In3I(AlO3)4 in P-1, (1-21) surface by an ML model of the study of adsorption in HSE06 (starting from r2SCAN's structures) → adsorption energy of OH by HSE06 0.48 eV